# Machine-learning estimates for materials that may not exist (not simulated directly)

ML-r²SCAN+rVV10 run on Au(111) on a Nb2O5(100) substrate (remark: this method failed a lab check) finished: reversible work per unit area to separate the interface into two free surfaces = 0.6 J m⁻²
ML-r²SCAN run on Se3SiO8 (space group Pmmm), temperature: 300 finished: average lattice thermal conductivity κL at room temperature without isotope scattering (Boltzmann transport equation, r2SCAN) = 5 W/(m K)
ML-r²SCAN+U run on Na5Fe3As2O10 (space group P1) finished: enthalpy of formation = -1.7 eV atom⁻¹
ML-r²SCAN+rVV10 run on Ca3AlSb3 (space group Cmce) finished: bulk elastic modulus = 42 GPa
ML-r²SCAN+rVV10 run on SrY2S4 (space group Cmcm), at 300 K finished: isotopically pure lattice thermal conductivity = 3 W/(m K)
ML-r²SCAN run on CaYPdZn (space group Amm2) finished: intraband plasma frequency = 3.8 eV
ML-HSE06 + SOC run on In0.1875Al0.4375Ga0.375As/Si heterojunction, coherently strained to (001)-oriented InP (remark: this method failed a lab check) finished: CBO (Si − In0.1875Al0.4375Ga0.375As) = -0.7 eV
ML-HSE06 + SOC run on In0.3125Al0.125Ga0.5625P0.4375Sb0.5625/InxGa1−xAs (x = 0.3125) heterojunction, coherently strained to (001)-oriented Al0.4375Ga0.5625As (remark: this method failed a lab check) finished: CBO (In0.3125Ga0.6875As − In0.3125Al0.125Ga0.5625P0.4375Sb0.5625) = -0.5 eV
ML-r²SCAN+rVV10 run on Cu2MnGeTe2S2 (space group Fmm2), neutral Te-site vacancy (VTe), Te-rich growth conditions finished: defect formation enthalpy ΔHf = 1.6 eV
ML-r²SCAN run on Al10Fe25C (space group Pm-3m), (110) surface finished: meta-GGA (r2SCAN) adsorption energy for *H = -0.8 eV
ML-HSE06 + SOC run on InAs/In0.1875Al0.8125As0.6875Sb0.3125 heterojunction, coherently strained to (001)-oriented GaSb (remark: this method failed a lab check) finished: CBO (In0.1875Al0.8125As0.6875Sb0.3125 − InAs) = 1.1 eV
ML-r²SCAN run on Mo7Mn4TeAl2 (space group P4/mmm), (107) surface finished: E_vac − EF = 4.4 eV
ML-r²SCAN+rVV10 run on Cd(0001) on a WSi2(110) substrate (remark: this method failed a lab check) finished: reversible work per unit area to separate the interface into two free surfaces = 1.6 J m⁻²
ML-r²SCAN+rVV10 run on Na2NpPuS4 (space group P2/m) finished: average lattice thermal conductivity κL at room temperature without isotope scattering (Boltzmann transport equation, r2SCAN) = 3 W/(m K)
ML-r²SCAN+rVV10 run on Ni(111) on a TeO2(100) substrate (remark: this method failed a lab check) finished: reversible work per unit area to separate the interface into two free surfaces = 1.0 J m⁻²
ML-r²SCAN+rVV10 run on amorphous Zr52Hf38Cu10 oxide (remark: a learned potential made the glass) finished: E = 139 GPa